At the ML-DFT-r2SCAN level, trigonal Cd3 Fe4 Ge6 Pd8 (#164) shows a reflectance (633 nm) of 58.4 %.